Machine-learning estimates, not calculations

At the ML-r2SCAN+rVV10 level, cubic CeO2 (110) covered by cubic LiZnN (110) shows a W_sep of 1.68 J m⁻².
According to ML-r2SCAN+rVV10, cubic TlBr (110) covered by hexagonal Be (0001) (remark: this method failed a lab check: work of separation) has a W_sep of 0.45 J m⁻².
At the ML-r2SCAN+rVV10 level, cubic Si (100) covered by cubic CoSi2 (110) (remark: this method failed a lab check: work of separation) shows a W_sep of 2.48 J m⁻².
According to ML-r2SCAN+rVV10, monoclinic MoO2 (100) covered by cubic HfRu (100) has a W_sep of 3.48 J m⁻².
According to ML-r2SCAN+rVV10, cubic Si (111) covered by tetragonal Nb5Ge3 (211) (remark: this method failed a lab check: work of separation) has a W_sep of 3.19 J m⁻².
According to ML-r2SCAN+rVV10, cubic Al (100) covered by tetragonal Y2BiO2 (103) has a W_sep of 1.16 J m⁻².
At the ML-r2SCAN+rVV10 level, tetragonal BaHI (001) covered by trigonal Ni2In3 (01-11) (remark: this method failed a lab check: work of separation) shows a W_sep of 0.29 J m⁻².
At the ML-r2SCAN+rVV10 level, tetragonal SnO (001) covered by cubic YbIn (111) (remark: this method failed a lab check: work of separation) shows a W_sep of 0.75 J m⁻².
According to ML-r2SCAN+rVV10, Pm-3m TiIr3(100) on P6/mmm ScB2(11-20) has a W_sep of 5.12 J m⁻².
At the ML-r2SCAN+rVV10 level, rhombohedral PdCoO2 (0001) covered by hexagonal MoP (10-10) shows a W_sep of 4.82 J m⁻².
According to ML-r2SCAN+rVV10, P213 CoSi(111) on R-3m Pt3Te4(0001) has a W_sep of 1.75 J m⁻².
According to ML-r2SCAN+rVV10, P-4m2 Ga2AsP(001) [zincblende (100)] on I-4 Cu2ZnSnSe4(001) has a W_sep of 1.53 J m⁻².